# Learned estimates of DFT results for real and hypothetical materials (not calculations)

TaC (100) with a K<sub>2</sub>O (110) overlayer, coincidence cell 2 was studied in ML-r2SCAN+rVV10 (remark: this method failed a lab check), where its work of separation per unit area equals 1.3 J/m2.
Cu<sub>2</sub>MgSiS<sub>4</sub> (010) with a KCl (100) overlayer was studied in ML-r2SCAN+rVV10 (remark: this method failed a lab check), where its work of separation per unit area equals 0.3 J/m2.